# Learned estimates of DFT results for real and hypothetical materials (not first-principles results)

With ML-r2SCAN+rVV10 and HSE06, we obtain for triclinic C₁₃H₁₇ClN₂O₃S (space group P1̄) a static dielectric constant κ of 3.80.

With ML-r2SCAN, with PBEsol+U's ε∞, we obtain for orthorhombic BeAl₂TiO₆ (space group Pnma) a static dielectric constant κ of 16.1.